Surrogate-model predictions

At the surrogate r2SCAN+rVV10 level, C40-type TaSi2(0001) with a Sn(100) overlayer (remark: this method has passed no lab check, and failed one on pairs that react) shows a work of separation of 1.8 J/m2.
According to surrogate r2SCAN+rVV10, P63/mmc Os(0001) on Pnma MoGe2(001) has a work of separation of 4.2 J/m2.
At the surrogate r2SCAN+rVV10 level, Pm-3m PrMg(100) on P-3m1 Co2AlSi2(01-11) shows a work of separation of 2.9 J/m2.
According to surrogate r2SCAN+rVV10, Li(110) on TiN(110) (rock salt structure) (remark: this method has passed no lab check, and failed one on pairs that react) has a work of separation of 2.4 J/m2.